Properties predicted by machine learning (not calculations).

Calculations on C2H4B2O2 (C2/c) with ML-r²SCAN yield a hole eff. mass (c direction) of 2.3 m_0.